Machine-learning estimates for known or invented materials (not calculations).

ML-r2SCAN+rVV10 with HSE06 band edges gives I4/mmm Pt2Si(100) on I-42d CuBSe2(110) (remark: this method failed a lab check) an electron injection barrier of 1.62 eV.

ML-r2SCAN+rVV10 with HSE06 band edges predicts that cubic FeS2 (100) with a cubic ScAl3 (100) overlayer (remark: this method failed a lab check) has an electron injection barrier of 0.38 eV.

ML-r2SCAN+rVV10 with HSE06 band edges gives tetragonal CsAuCl3 (112) with a fcc Au (100) overlayer (remark: this method failed a lab check) an electron injection barrier of 0.09 eV.

ML-r2SCAN+rVV10 with HSE06 band edges gives cubic CaO (100) with a tetragonal Nb3B2 (100) overlayer (remark: this method failed a lab check) an electron injection barrier of 1.39 eV.

ML-r2SCAN+rVV10 with HSE06 band edges predicts that I4/mmm Gd2BiO2(001) on Fm-3m MgS(100), fit 2 (remark: this method failed a lab check; 4f levels left out) has an electron injection barrier of 0.56 eV.

ML-r2SCAN+rVV10 with HSE06 band edges predicts that Fd-3m LiZn(110) on P-4m2 HgCdTe2(100) [zincblende (110)] (remark: this method failed a lab check) has an electron injection barrier of -0.42 eV.

ML-r2SCAN+rVV10 with HSE06 band edges predicts that orthorhombic Sb2Se3 (100) with a tetragonal Fe2B (101) overlayer (remark: this method failed a lab check) has an electron injection barrier of 0.54 eV.

ML-r2SCAN+rVV10 with HSE06 band edges predicts that Pm-3n Mo3Ga(100) on Fd-3m La2Zr2O7(110) (remark: this method failed a lab check) has an electron injection barrier of 1.69 eV.

ML-r2SCAN+rVV10 with HSE06 band edges predicts that orthorhombic GeAsSe (001) with an antifluorite Ir2P (111) overlayer (remark: this method failed a lab check) has an electron injection barrier of 1.04 eV.

ML-r2SCAN+rVV10 with HSE06 band edges predicts that Im-3m Fe(110) on Fm-3m Na2Se(110) (remark: this method failed a lab check) has an electron injection barrier of 0.13 eV.

ML-r2SCAN+rVV10 with HSE06 band edges gives monoclinic YNbO4 (22-1) with a tetragonal Ta5Si3 (110) overlayer (remark: this method failed a lab check) an electron injection barrier of 0.94 eV.

ML-r2SCAN+rVV10 with HSE06 band edges predicts that I4/mcm Co2B(101) on Fm-3m LiBr(100) (remark: this method failed a lab check) has an electron injection barrier of 2.89 eV.

ML-r2SCAN+rVV10 with HSE06 band edges predicts that Fm-3m VN(100) on F-43m DyNiSb(110) (remark: this method failed a lab check; 4f levels left out) has an electron injection barrier of 0.27 eV.

ML-r2SCAN+rVV10 with HSE06 band edges gives triclinic In4Sn3O12 (001) with a trigonal Sb2Te (0001) overlayer (remark: this method failed a lab check) an electron injection barrier of -0.23 eV.

ML-r2SCAN+rVV10 with HSE06 band edges gives orthorhombic La2TiO5 (010) with a monoclinic Ni3Sn4 (100) overlayer (remark: this method failed a lab check) an electron injection barrier of 1.49 eV.

ML-r2SCAN+rVV10 with HSE06 band edges gives half-Heusler YNiSb (110) with a cubic FeCo (110) overlayer (remark: this method failed a lab check) an electron injection barrier of 0.08 eV.

ML-r2SCAN+rVV10 with HSE06 band edges gives P63/mmc MnSb(10-10) on Pnma Sb2S3(100) (remark: this method failed a lab check) an electron injection barrier of 0.44 eV.

ML-r2SCAN+rVV10 with HSE06 band edges predicts that cubic SnTe (110) with a tetragonal HfH2 (101) overlayer (remark: this method failed a lab check) has an electron injection barrier of 0.11 eV.

ML-r2SCAN+rVV10 with HSE06 band edges predicts that trigonal MgAl2C2 (0001) with a tetragonal TiAlN2 (001) [rock salt (100)] overlayer (remark: this method failed a lab check) has an electron injection barrier of 0.91 eV.

ML-r2SCAN+rVV10 with HSE06 band edges gives tetragonal PdSe (001) with an orthorhombic SrSn (010) overlayer (remark: this method failed a lab check) an electron injection barrier of 0.10 eV.

ML-r2SCAN+rVV10 with HSE06 band edges gives orthorhombic PbO (100) with a fcc Au (100) overlayer (remark: this method failed a lab check) an electron injection barrier of 1.25 eV.

ML-r2SCAN+rVV10 with HSE06 band edges predicts that cubic BaO (100) with a fcc Ag (111) overlayer (remark: this method failed a lab check) has an electron injection barrier of 1.61 eV.

ML-r2SCAN+rVV10 with HSE06 band edges gives α-Zn2SiO4 (12-3-1) with a L21 Co2FeAl (110) overlayer, coincidence cell 3 (remark: this method failed a lab check) an electron injection barrier of 1.53 eV.

ML-r2SCAN+rVV10 with HSE06 band edges predicts that Cmcm Fe3Al2Si4(010) on Fm-3m NaBr(100) (remark: this method failed a lab check) has an electron injection barrier of 1.01 eV.